Surrogate-model predictions

m-hafnium oxide, F–Be defect pair (F_O–Be_Hf)
functional: estimated DFT-HSE06
remark: shallow levels aren't counted
(-1/+1) defect level below the bottom of the conduction band: 4.56 eV